Neural-network predictions (not simulated directly):

bilayer CuI(OH)
functional: ML-r²SCAN+rVV10
remark: this method failed a lab check
work of separation W_sep: 0.35 J/m^2

CaP2Zn2 (P-3m1)
functional: ML-HSE06 hybrid DFT
ion-clamped dielectric constant: 9

RhSi2Zr (P4/nmm), V_Zr^{0}, at the Zr-rich extreme
functional: ML-r2SCAN meta-GGA
defect formation enthalpy ΔHf: 4.0 eV

Ca5In3Ge10 (R-3c)
functional: ML-r2SCAN meta-GGA
plasma energy ħω_p: 2.2 eV